Rough figures, taken from calculations and perturbed at random

Compound	Symmetry	System	Theory	Remark	Result
β-Ga2O3	-	Ca–N defect pair (Ca_Ga–N_O)	approximate DFT-HSE06	Ca_Ga–N_O(+1) has rearranged away from the named sites; the host may rearrange around Ca_Ga–N_O(+1)	E_CBM - E(3+/+) 2.9 eV
HfO2	Pca21	Al–Y defect pair (Al_Hf–Y_Hf)	approximate DFT-HSE06	-	E(0/2−) - E_VBM 1.18 eV
diamond cubic Si	Fd-3m	Ge on Si's site next to interstitial C	approximate DFT-HSE06	-	binding energy of the complex (Ge_Si^{0} + C_i^{0} → (Ge_Si-C_i)^{0}, energy cost of separating the pair) -0.43 eV
MgO	-	interstitial In diffusion, +1 charge state	approximate DFT-HSE06	-	migration barrier for 3D percolation 1.69 eV
α-quartz SiO2	-	Ge–Sn defect pair (Ge_Si–Sn_Si)	approximate DFT-HSE06	the host may rearrange around Ge_Si–Sn_Si(-2); a lower state of Ge_Si–Sn_Si(-2) may be missing	E_CBM - E(−/2−) 0.45 eV
ZnO	-	migration of the Si_Zn–V_Zn pair, neutral	approximate DFT-HSE06	-	migration barrier in the (0 0 1) plane 2.68 eV
SiC	P63mc	As migration by the vacancy mechanism, 4H, on Si's site, paired with a vacancy of Si, charge +1	approximate DFT-r2SCAN	The program warned of excitonic_instability at the lowest form or on the highest hop, so an electronic state may not be the lowest; At the highest saddle the closed shell isn't the lowest electronic state; If the spin changes on the way, to 2 unpaired electrons, the barrier in r2SCAN could be as low as 5.51 eV	energy barrier for migration in at least the [1 2 0] direction 5.56 eV
W	-	migration of the Ta_W–V_W pair	approximate DFT-r2SCAN	-	migration barrier for 3D percolation 1.51 eV
sapphire (Al2O3)	-	C–Zr defect pair (C_Al–Zr_Al)	approximate DFT-HSE06	C_Al–Zr_Al(0) has rearranged away from the named sites; C_Al–Zr_Al(-2) has rearranged away from the named sites; the host may rearrange around C_Al–Zr_Al(-2)	E_CBM - E(0/2−) 2.14 eV
GaN	-	O–S defect pair (O_N–S_N)	approximate DFT-HSE06	-	binding energy of the complex (EF at midgap, energy cost of separating the pair) -0.55 eV
rhombohedral TaLiO3	R3c	interstitial N diffusion, -3 charge state	approximate DFT-r2SCAN	-	migration barrier for 3D percolation 1.99 eV
Ge	-	S–O defect pair (S_Ge–O_i)	approximate DFT-HSE06	at or just beyond a band edge in HSE06	E(0/−) - E_VBM 0.72 eV